The following values are all machine-learning estimates of the named functional's results, rather than calculations or measurements. Some random noise has been added.

In ML-r2SCAN meta-GGA, the best-site segregation energy associated with an interstitial Cu atom sitting between the PdCu film and the Ge(001) surface (remark: an idealized interface) is -1.42 eV.
For the Ga_Si substitutional defect at the interface of ScSi (CrB type) on Si(111) (remark: an idealized interface), ML-r2SCAN meta-GGA gives the segregation energy (dopant energy at the best interface site minus that inside the semiconductor) as -0.7 eV.
With exchange and correlation described by ML-r2SCAN meta-GGA, the segregation energy (energy change on moving the dopant from inside the semiconductor to its most stable interface site) for a substitutional Sn atom at the interface of TiSb on Si(001) (remark: an idealized interface) is about -0.5 eV.
Based on ML-r2SCAN meta-GGA, the interface segregation energy (referenced to the dopant inside the semiconductor, negative if the best interface site attracts it) for one Pd atom in an interstitial position at the interface of Y3Si5 (AlB2 type with ordered vacancies) on Ge(001) (remark: an idealized interface) is estimated at -3.09 eV.
ML-r2SCAN meta-GGA interfacial segregation energy (energy at the preferred interface site, taking the semiconductor interior as zero) for a single B interstitial where Mo2C meets SiGe(001) (remark: an idealized interface): about -3.4 eV.
The ML-r2SCAN meta-GGA value of the energy of segregation (dopant at the optimal interface site minus dopant in the semiconductor) for substitutional N on the Si site at the interface that Si(001) forms with Rh2Ge (remark: an idealized interface) is -1.9 eV.
Modelling a substitutional B atom at the buried interface of Ti3Rh5-covered Si(110) (remark: an idealized interface) with ML-r2SCAN meta-GGA, one finds that the solute segregation energy (energy with the dopant at its preferred interface site less that with it in the semiconductor) is -0.7 eV.
Within the ML-r2SCAN meta-GGA approximation, the dopant segregation energy for Ta at an interstitial site sitting between the Yb film and the SiGe(001) surface (remark: an idealized interface) takes the value about -1.6 eV.
The interfacial segregation energy (energy at the preferred interface site, taking the semiconductor interior as zero) that ML-r2SCAN meta-GGA assigns to an extra Au atom between lattice sites at the junction of CoSi2 (fluorite type) and Si(110) (remark: an idealized interface) is -1.84 eV.
At the ML-r2SCAN meta-GGA level, the bulk-to-interface transfer energy (dopant energy at the best interface site minus that in the semiconductor) for substitutional Zn placed at the ZrGe2-on-Ge(110) interface (remark: an idealized interface) is -0.31 eV.
ML-r2SCAN meta-GGA puts the interfacial segregation energy (energy at the preferred interface site, taking the semiconductor interior as zero) for a single N interstitial at the plane of contact between Mo and Ge(001) (remark: an idealized interface) at about -2.7 eV.
What does ML-r2SCAN meta-GGA give for the interface segregation energy (lowest-energy interface site minus semiconductor bulk site) of a single C interstitial at the boundary between Si(111) and a film of LaIr5 (remark: an idealized interface)? -2.4 eV.
ML-r2SCAN meta-GGA predicts the solute segregation energy (energy with the dopant at its preferred interface site less that with it in the semiconductor) for one Al atom in an interstitial position located at the Si(111)/Ti3Pt5 (relaxed from COD 1522192) boundary (remark: an idealized interface) to be -3.1 eV.
